crystal; symmetry; case; method; remark; result
CuLaO₂; P6₃/mmc; -; ML-r²SCAN; -; hole effective mass 4.4 m_0
amorphous C82H18 at 2.665 g/cm³; -; -; ML-r2SCAN+rVV10; a learned potential made the glass; E_form 0.46 eV atom⁻¹
amorphous Ta₀.₆Al₀.₄O₂.₁/SiGe stack; -; -; ML-r2SCAN with hybrid band edges; "a learned potential made the glass; this method failed a lab check"; conduction-band offset (Ta₀.₆Al₀.₄O₂.₁ minus SiGe) 1.31 eV
W₃BC(0 0 1); Cmcm; -; ML-r²SCAN; -; workfunction 4.43 eV
interface of GaAs₀.₂₅Sb₀.₇₅ with Si₀.₈₁₂₅Ge₀.₁₈₇₅, pseudomorphic on Si₀.₂₅Ge₀.₇₅(001); -; -; ML-HSE06 + spin-orbit coupling; this method failed a lab check; valence-band offset (GaAs₀.₂₅Sb₀.₇₅ minus Si₀.₈₁₂₅Ge₀.₁₈₇₅) 0.89 eV
ordered NaIn₀.₅Ga₀.₅Te₁.₅S₀.₅; I4̄m2; -; ML-r²SCAN; -; isotopically pure average lattice thermal conductivity at 300 K (r2SCAN, BTE) 0.81 W/(m·K)
Pb2Al2O5; Pbam; -; ML-HSE06; -; estimated band gap 2.93 eV
Ca3Be3NbO2F13; C2/c; -; ML-HSE06; -; estimated band gap 6.08 eV
ZnHfO3; R-3; (10-14) surface, from the bulk band edges; ML-r²SCAN; -; IP 7.53 eV
ordered LiGa₃Te₀.₂₅S₁.₇₅As₂; P2/m; -; ML-r2SCAN+rVV10; -; ΔE_f -0.72 eV atom⁻¹
ML Sb₂Te₃ contacted by Pb(111); -; -; ML-r2SCAN+rVV10; -; ideal work of separation (unrelaxed) 0.45 J/m2
amorphous Ti₂₀.₃Si₇.₆La₆.₅O₆₅.₆; -; -; ML-r2SCAN+rVV10; a learned potential made the glass; mass density (ρ) 4.14 g/cc
amorphous germanium-antimony-selenium-sulfur (10 at.% Ge, 21 at.% Sb, 42 at.% Se and 27 at.% S); -; -; ML-r2SCAN+D3; a learned potential made the glass; estimated band gap E_g excluding band-tail states 1.62 eV
PtIr₇Ag₄; I4/mmm; -; ML-r²SCAN; -; modulus of rigidity (G) 92 GPa
Re₃Mg on amorphous HfSiO₄; -; -; ML-r²SCAN; "a learned potential made the glass; this method failed a lab check"; EWF 3.80 eV
Sc2Th3Pb2O4; P-3m1; (0001) surface; ML-r²SCAN; -; workfunction 3.19 eV
MgSc₆N₂; P3̄m1; -; ML-PBEsol; -; modulus of rigidity (G) 39.4 GPa
FrPt₂Ge₄; C2/m; -; ML-r²SCAN; -; plasma frequency ω_p 3.82 eV
interface of β-In₀.₂₅Ga₁.₇₅O₃ with β-Al₀.₇₅In₀.₅Ga₀.₇₅O₃, pseudomorphic on β-Al₁.₅In₀.₂₅Ga₀.₂₅O₃(010); -; -; an ML model of a dielectric-dependent hybrid + spin-orbit coupling; this method failed a lab check; conduction-band offset (β-Al₀.₇₅In₀.₅Ga₀.₇₅O₃ minus β-In₀.₂₅Ga₁.₇₅O₃) 0.18 eV
interface of β-Al₀.₇₅In₀.₂₅GaO₃ with β-Al₁.₂₅Ga₀.₇₅O₃, pseudomorphic on β-Al₀.₇₅Ga₁.₂₅O₃(2̄01); -; -; an ML model of a dielectric-dependent hybrid + spin-orbit coupling; this method failed a lab check; valence-band offset (β-Al₀.₇₅In₀.₂₅GaO₃ minus β-Al₁.₂₅Ga₀.₇₅O₃) 0.42 eV
dinitrogen pentoxide(1 0 0); P4₁2₁2; -; ML-r²SCAN; -; IP 8.54 eV
Ba6Al14Zn7CuAu2; P3m1; -; ML-r²SCAN; -; ΔE_f -0.31 eV atom⁻¹
Fe8ZnSe8; Fmmm; -; ML-HSE06; -; estimated band gap 1.14 eV
BaSr2BiN; P4/mmm; -; ML-r2SCAN+rVV10; -; modulus of rigidity (G) 35.9 GPa